Rough figures, taken from calculations and perturbed at random

| Compound | Case | Functional | Remark | -1/-3 charge-state transition energy above the VBM [eV] |
|---|---|---|---|---|
| ferroelectric orthorhombic HfO2 | F on O's site next to a vacancy of Hf | approximate HSE06 | F_O–v_Hf can rearrange into a lower defect | 1.71 |